Estimates for ideal, clean interfaces

According to ML-predicted r2SCAN+rVV10, Fm3̄m TiC(100) on Pm3̄m TiRu(100) has a W_sep of 5.01 J m⁻². According to ML-predicted r2SCAN+rVV10, Im3̄m Ta(110) on Pm3̄m ErMg(111) has a W_sep of 2.88 J m⁻². At the ML-predicted r2SCAN+rVV10 level, Pa3̄ MgSe₂(100) on Fm3̄m LiH(100) shows a W_sep of 0.38 J m⁻². At the ML-predicted r2SCAN+rVV10 level, Cmc2₁ Ag₂GeS₃(100) on F4̄3m ZnSe(110) shows a W_sep of 0.29 J m⁻². According to ML-predicted r2SCAN+rVV10, CuAu(101) on SiO2(100) (rutile structure) (remark: this method failed a lab check: a work of adhesion's change between two substrates) has a W_sep of 0.44 J m⁻². At the ML-predicted r2SCAN+rVV10 level, Fm3̄m LiI(100) on P4₂/mnm MgSb₂O₆(100) shows a W_sep of 0.47 J m⁻². According to ML-predicted r2SCAN+rVV10, I4/mcm Fe₂B(001) on Cmcm ZrSi(010) has a W_sep of 4.48 J m⁻². At the ML-predicted r2SCAN+rVV10 level, Fm3̄m PtSn₂(111) on I4/mmm NbGa₃(101) shows a W_sep of 1.91 J m⁻². According to ML-predicted r2SCAN+rVV10, Fm3̄m Rb₂Se(111) on Cmcm Ca₃VN₃(010) has a W_sep of 0.43 J m⁻². At the ML-predicted r2SCAN+rVV10 level, I4/mcm Zr₂Si(001) on R3̄m Ba₃P₂O₈(0001) (remark: this method failed a lab check: work of separation) shows a W_sep of 0.71 J m⁻². At the ML-predicted r2SCAN+rVV10 level, Ir(111) on CaWO4(112) (scheelite structure) (remark: this method failed a lab check: a work of adhesion's change between two substrates) shows a W_sep of 0.81 J m⁻². At the ML-predicted r2SCAN+rVV10 level, the interface between Na(110) and MoSi₂(001) (remark: this method has passed no lab check, and failed one on pairs that react) shows a W_sep of 1.45 J m⁻². According to ML-predicted r2SCAN+rVV10, P6₃/mcm Hf₅Si₃(101̄0) on P6₃/mmc WS₂(0001) (remark: this method failed a lab check: work of separation) has a W_sep of 1.81 J m⁻². According to ML-predicted r2SCAN+rVV10, Fd3̄m LaRh₂(100) on P6₃/mmc Nb₄AlC₃(0001) has a W_sep of 3.9 J m⁻². According to ML-predicted r2SCAN+rVV10, Pm-3m LaPb3(100) on Fm-3m Pb(100) has a W_sep of 1.28 J m⁻². According to ML-predicted r2SCAN+rVV10, P4̄3n Ag₃PO₄(110) on P4̄3m Cu₃TaTe₄(110) has a W_sep of 1.02 J m⁻². At the ML-predicted r2SCAN+rVV10 level, Fd3̄m NdMg₂(100) on Fm3̄m InTe(100) shows a W_sep of 1.78 J m⁻². At the ML-predicted r2SCAN+rVV10 level, P6/mmm ThIr₅(0001) on P4₂/mnm RuO₂(101) shows a W_sep of 3.46 J m⁻². According to ML-predicted r2SCAN+rVV10, Pm3̄m LaPd₃(100) on Pa3̄ MgSe₂(100) (remark: this method failed a lab check: work of separation) has a W_sep of 2.28 J m⁻². At the ML-predicted r2SCAN+rVV10 level, Zn(0001) on ZrO2(101) (tetragonal zirconia structure) (remark: this method failed a lab check: a work of adhesion's change between two substrates) shows a W_sep of 0.5 J m⁻². At the ML-predicted r2SCAN+rVV10 level, Pa-3 PdSb2(111) on R-3m Sr3P2O8(0001) (remark: this method failed a lab check: work of separation) shows a W_sep of 0.67 J m⁻². At the ML-predicted r2SCAN+rVV10 level, P63/mmc Nb4AlC3(0001) on I4/mcm Hf2Ge(211) shows a W_sep of 4.18 J m⁻². At the ML-predicted r2SCAN+rVV10 level, Fm3̄m Cu(111) on P2₁/m PbTi₃O₇(001) (remark: this method failed a lab check: work of separation) shows a W_sep of 1.05 J m⁻². According to ML-predicted r2SCAN+rVV10, Pm3̄m SrHg(110) on Pnma YF₃(010) (remark: this method failed a lab check: work of separation) has a W_sep of 0.51 J m⁻². According to ML-predicted r2SCAN+rVV10, Fm3̄m LaS(100) on Fddd TiSi₂(001) has a W_sep of 1.87 J m⁻². According to ML-predicted r2SCAN+rVV10, Fm3̄m Ni(100) on I4/m Ti₅Te₄(100) has a W_sep of 1.71 J m⁻². At the ML-predicted r2SCAN+rVV10 level, Im-3m V(110) on P-6m2 WN(10-10) shows a W_sep of 5.01 J m⁻². At the ML-predicted r2SCAN+rVV10 level, Pbam Ca₂SnO₄(111) on Amm2 BaTiO₃(010) shows a W_sep of 1.38 J m⁻². According to ML-predicted r2SCAN+rVV10, P6₃mc MoN(101̄1) on Cmcm HfTe₅(021) has a W_sep of 1.36 J m⁻². At the ML-predicted r2SCAN+rVV10 level, I4/m Zr5Te4(100) on Fm-3m LaH2(111) shows a W_sep of 0.85 J m⁻². At the ML-predicted r2SCAN+rVV10 level, F4̄3m CdS(110) on Imma Zn₂SnO₄(001) [spinel (100)] shows a W_sep of 1.15 J m⁻². At the ML-predicted r2SCAN+rVV10 level, P6₃/mmc VP(101̄0) on Fm3̄m LuS(100) shows a W_sep of 1.66 J m⁻².